formula; method; remark; work of separation [J m⁻²]
bilayer of Nb₂PtSe₇; ML-r2SCAN+rVV10; this method failed a lab check; 0.342
bilayer of TaPd₂SSe; ML-r2SCAN+rVV10; this method failed a lab check; 0.391